| compound | symmetry | system | method | remark | result |
|---|---|---|---|---|---|
| Ta3KO8 | Cmcm, #63 | - | ML-r2SCAN | without LO-TO splitting | highest zone-center phonon frequency 953 cm-1 |
| TaScSr4O8 | P4212, #90 | - | ML-r2SCAN | - | predicted band gap 4.2 eV |
| Al7InN8 | Cm, #8 | S_N center | ML-r2SCAN with HSE06 band edges | further charges may be stable | transition level above valence band (0/-1) 4.4 eV |
| Ba0.5Ca0.5Hf0.25Sn0.75O3/K0.5Ag0.5Ta0.75Sb0.25O3, coherently strained to (001)-oriented LaAl0.5Ga0.5O3 | - | - | an ML model of a dielectric-dependent hybrid + spin-orbit coupling | this method failed a lab check | hole barrier from the first layer into the second -0.7 eV |
| amorphous Y38Al36Hf26 oxide | - | - | ML-r2SCAN | a learned potential made the glass | static dielectric constant 15 |
| PuKRbO4 | Cmcm, #63 | - | ML-r2SCAN | - | mean electron effective mass 3 m_e |
| TiGe2O6 | P42/mnm, #136 | temp. 300 K | ML-r2SCAN+U | - | isotopically pure lattice thermal conductivity 18 W/(m K) |
| V5Y9Se6S12 | C2, #5 | - | ML-r2SCAN | - | plasma frequency 0.7 eV |